# Learned estimates of DFT results for possibly hypothetical materials (not simulated directly)

trigonal Co2AlSi2 (01-11) deposited on defect chalcopyrite ZnAl2Te4 (100) / ML-r2SCAN+rVV10 with HSE06 band edges (remark: this method failed a lab check) / n-type Schottky barrier height 1.4 eV
B2 TiTc (110) deposited on zinc-blende BeTe (111)A, fit 4 / ML-r2SCAN+rVV10 with HSE06 band edges (remark: this method failed a lab check) / n-type Schottky barrier height 1.4 eV
body-centered tetragonal In (110) deposited on orthorhombic InBr (010) / ML-r2SCAN+rVV10 with HSE06 band edges (remark: this method failed a lab check) / n-type Schottky barrier height 0.7 eV
hexagonal Zr5Ge3 (10-10) deposited on orthorhombic Sb2S3 (100) / ML-r2SCAN+rVV10 with HSE06 band edges (remark: this method failed a lab check) / n-type Schottky barrier height 0.7 eV
cubic Fe (110) deposited on cubic NaBr (100) / ML-r2SCAN+rVV10 with HSE06 band edges (remark: this method failed a lab check) / n-type Schottky barrier height 1.6 eV
cubic Ir (111) deposited on rhombohedral LaAlO3 (0001) / ML-r2SCAN+rVV10 with HSE06 band edges (remark: this method failed a lab check) / n-type Schottky barrier height 1.9 eV
C40 NbGe2 (0001) deposited on orthorhombic BeSiN2 (010) / ML-r2SCAN+rVV10 with HSE06 band edges (remark: this method failed a lab check) / n-type Schottky barrier height 3.5 eV
hexagonal Ta4AlC3 (0001) deposited on InSe (0001) [P63/mmc] / ML-r2SCAN+rVV10 with HSE06 band edges (remark: this method failed a lab check) / n-type Schottky barrier height 0.6 eV
cubic YP (100) deposited on monoclinic ZnSiO3 (010) / ML-r2SCAN+rVV10 with HSE06 band edges (remark: this method failed a lab check) / n-type Schottky barrier height 1.5 eV
orthorhombic NiSi (001) deposited on antifluorite K2S (111) / ML-r2SCAN+rVV10 with HSE06 band edges (remark: this method failed a lab check) / n-type Schottky barrier height 1.0 eV
α-Ti3AlC2 (0001) deposited on tetragonal Ba2HfS4 (001) / ML-r2SCAN+rVV10 with HSE06 band edges (remark: this method failed a lab check) / n-type Schottky barrier height -1.1 eV
fcc Au (100) deposited on Ruddlesden-Popper Ca3Ti2O7 (100) / ML-r2SCAN+rVV10 with HSE06 band edges (remark: this method failed a lab check) / n-type Schottky barrier height 1.6 eV